README: all listed values are machine-learned estimates of what the stated method would give and should not be cited as calculations or measurements. Some random noise has been added.

For the Ga/Si(110) interface with a single Cr interstitial (remark: an idealized interface), the minimum segregation energy (interface minus semiconductor interior, at the most favourable site) expected from ML-predicted r2SCAN is -1.7 eV.
In the case of a layer of Cr(110) on a substrate of Ti-ended Ti5Si3(0001) (Mn5Si3 structure) with 0.23 ML of P sandwiched between them (remark: not checked against measurements), the relaxed work of separation (impurity left on the energetically preferred surface) from ML-predicted r2SCAN is 3.03 J/m2.
System: the TiN(001)/TiO2(100) (rutile structure) boundary decorated with 1.2e15 N atoms per square centimetre (remark: not checked against measurements); functional: ML-predicted r2SCAN; work of separation (relaxed, with the impurity staying on whichever surface gives the lower energy): about 0.38 J/m2.
This section concerns substitutional Zn at the boundary between Si(111) and a film of Mg (remark: an idealized interface), whose segregation energy (energy change on moving the dopant from inside the semiconductor to its most stable interface site) in ML-predicted r2SCAN is -1.7 eV.
ML-predicted r2SCAN | the interface between In(101) and N-ended Ta2N(-12-11) (ε-Fe2N structure) containing 0.82 ML of Si (remark: not checked against measurements) | relaxed separation work (lower of the values for leaving the impurity on the film or on the substrate) | about 0.9 J/m2
The relaxed work of separation obtained with ML-predicted r2SCAN for the Sb(0001)/CoSi(001) (FeSi structure) stack with 12.5 atoms/nm² of Mg between the layers (remark: not checked against measurements) is about 1.1 J/m2.
The interstitial detachment energy (cost of moving the added interstitial far from the cluster, all species neutral) for the defect in Ge (Fd-3m) made by adding a single O interstitial to a vacant site bordered by one Al in substitutional positions, according to ML-predicted HSE06, is about 2.6 eV.
Evaluating the segregation energy per dopant atom for Mg at a site normally held by Si at the interface of Si(001) with an overlayer of amorphous Ba0.8La0.2O1.1 (remark: an idealized interface; a learned potential made the glass) with ML-predicted r2SCAN gives -2.44 eV.
Method: ML-predicted HSE06; property: pair binding strength (energy by which the neutral pair lies below its separate neutral constituents); structure: the first-neighbour pair formed by one P atom in place of a host Se atom and the P_W substitutional defect in WSe2 (P63/mmc); value: about 0.56 eV.
ML-predicted HSE06 | a substitutional Cd atom paired with Cr on a host lattice site at nearest-neighbour distance in Ge (Fd-3m) | pair binding strength (energy by which the neutral pair lies below its separate neutral constituents) | 0.4 eV
Next is a complex of an interstitial Fe atom and a single Sb atom replacing Si at nearest-neighbour separation in silicon (remark: all defects neutral), where ML-predicted HSE06 puts the binding energy at about 0.31 eV.
The ML-predicted HSE06 value of the incremental binding energy (separate cluster and interstitial minus the combined complex, all neutral) for a vacancy decorated with four N on adjacent substitutional sites in silicon after capturing one Sc atom in an interstitial position is about 1.5 eV.
The ML-predicted HSE06 prediction for the pair dissociation energy (energy needed to split the neutral pair into isolated neutral defects) of the first-neighbour pair formed by one Be atom in place of a host Ga atom and Ca substituting for Ga in GaAs (F-43m) is about 0.54 eV.
The ML-predicted r2SCAN segregation energy for Te substituting for Ge at the Ti/Ge(001) interface (remark: an idealized interface) is about -2.55 eV.
